Estimated by a model fitted to DFT

* α-quartz SiO2, nearest-neighbour pair of one As atom in place of a host O atom and the Zn-on-Si substitution: ML-estimated HSE06 (remark: shallow levels aren't counted) -2/-3 level, VBM-referenced 6.04 eV
* monoclinic HfO2, complex of an empty O lattice site and Li at an interstitial site at nearest-neighbour separation: estimated HSE06 (remark: shallow levels aren't counted) thermodynamic charge transition level (+3/+1) from the valence band 3.4 eV